formula	symmetry	system	theory	formation energy E<sub>f</sub> [eV]
trigonal Ti<sub>3</sub>NbGa<sub>2</sub>Sr<sub>2</sub>	P3m1, no. 156	neutral Ga vacancy (V<sub>Ga</sub>), Ga-rich conditions	ML-r²SCAN	2.77
hexagonal ordered Mg<sub>0.25</sub>Zn<sub>0.75</sub>O	P6<sub>3</sub>mc, no. 186	neutral O vacancy (V<sub>O</sub>), O-rich conditions	ML-r2SCAN+U	4.57
tetragonal LuVGe	I4/mmm, no. 139	neutral Ge vacancy (Vac<sub>Ge</sub>), Ge-rich conditions	ML-r²SCAN	3.68
hexagonal TiFeRuGe	P-6m2, no. 187	neutral Ru vacancy (V<sub>Ru</sub>), Ru-rich conditions	ML-r²SCAN	0.87
monoclinic Rb<sub>2</sub>PbS<sub>3</sub>	C2/m, no. 12	neutral Pb vacancy (V<sub>Pb</sub>), Pb-rich conditions	ML-r2SCAN+rVV10	2.35
orthorhombic TaGa<sub>2</sub>Ge<sub>2</sub>	Pnma, no. 62	neutral Ga vacancy (V<sub>Ga</sub>), Ga-rich conditions	ML-r²SCAN	0.66
tetragonal ZrRh<sub>5</sub>As	P4/mmm, no. 123	neutral Rh vacancy (V<sub>Rh</sub>), Rh-rich conditions	ML-r²SCAN	1.40
monoclinic MnMgV<sub>3</sub>N<sub>5</sub>	Cm, no. 8	neutral N vacancy (Vac<sub>N</sub>), N-rich conditions	ML-r²SCAN	1.15
cubic AgIrO<sub>3</sub>	F-43m, no. 216	neutral Ag vacancy (V<sub>Ag</sub>), Ag-rich conditions	ML-r²SCAN	0.89
SiGa	Pnma	neutral Ga vacancy, Ga-rich	ML-r²SCAN	1.35
cubic lanthanum(III) oxide (La<sub>2</sub>O<sub>3</sub>)	Ia-3, no. 206	neutral O vacancy (V<sub>O</sub>), O-rich conditions	ML-r²SCAN	6.65
tetragonal LiScSiO<sub>4</sub>	P4<sub>1</sub>22, no. 91	neutral O vacancy (V<sub>O</sub>), O-rich conditions	ML-r²SCAN	6.49